# Estimates from a network trained on simulations for real and hypothetical materials

Calculations on Sn4AgCu [P4/mmm, No. 123] with ML-DFT-r2SCAN yield an interband ε2 at 3 eV of 8.3.
With ML-DFT-r2SCAN, we obtain for Zn4PtZr5 [P4/mmm, No. 123] an interband ε2 at 3 eV of 12.9.
With ML-r²SCAN+U, we obtain for Pu2BrF6 [Immm, No. 71] an interband ε2 at 3 eV of 0.397.
With ML-DFT-r2SCAN, we obtain for RuFe2Y [Cmcm, No. 63] an interband ε2 at 3 eV of 16.5.